Machine-learning estimates for materials that may not exist:

scandium antimonide (Sc2Sb) in I4/mmm by ML-r2SCAN+rVV10 → direction-averaged coefficient of linear thermal expansion (CLTE) at room temperature 12 ppm/K
intermetallic Mg3Bi2 in I-42d by ML-DFT (r2SCAN) → direction-averaged coefficient of linear thermal expansion (CLTE) at room temperature 13 ppm/K
MnSi in P213 by ML-DFT (r2SCAN) → direction-averaged coefficient of linear thermal expansion (CLTE) at room temperature 10 ppm/K
MnIn2As2Se8 in I-4 by ML-DFT (r2SCAN) → direction-averaged coefficient of linear thermal expansion (CLTE) at room temperature 12 ppm/K